Approximate values from a learned model for possibly hypothetical materials (not calculations).

amorphous Ge10Se46Ti44 by ML-r2SCAN meta-GGA (remark: a learned potential made the glass) → static dielectric constant 19.6